Approximate values from a learned model for real and hypothetical materials (not first-principles results).

We ran ML-r²SCAN on Li₅BrO₆ [No. 12] and found that its electronic polarisability is 11.1 Å³ per formula unit.
We ran ML-r2SCAN and r2SCAN+rVV10 on Ca₆MgCdTe₄O₄ [No. 15] and found that its electronic polarisability is 47.7 Å³ per formula unit.